These calculated values have been blurred a little, so none is exact

At the approximate DFT-HSE06 level, the (C_O + F_O) complex in α-Al2O3 shows a donor ionization energy (+/0) of 4.87 eV.
At the approximate DFT-HSE06 level, the (Au_Si + Se_Si) complex in c-Si shows a (0/-) level's depth below the conduction band minimum of 0.01 eV.
According to approximate DFT-HSE06, the (C_N + V_N) complex in sinoite (Si2N2O) (remark: C_N–v_N can rearrange into a lower defect) has a (3+/2+) level's depth below the conduction band minimum of 6.07 eV.
At the approximate DFT-HSE06 level, the (S_O + V_Ga) complex in monoclinic Ga2O3 (remark: S_O–v_Ga can rearrange into a lower defect) shows a (0/-) level's depth below the conduction band minimum of 1.04 eV.